Estimates, from a fitted model

# ML-estimated direct gap [eV]; ML-estimated highest phonon frequency [cm⁻¹]; ML-estimated fundamental band gap [eV]
BaTb2Sn3O10 is 4.81 748 4.19
TlAgH4Se4 is 1.89 1876 1.83
Al0.5In0.5As is 1.77 358 1.56
Ca3Ga3N5 is 3.31 717 2.87
SrLuAgSe3 is 2.41 182 2.16
P4_32_12 MgSi2 is 1.37 437 0.99
Fm-3m Rb2AgBiCl6 is 3.53 278 2.68
EuInO3 is 2.61 607 3.16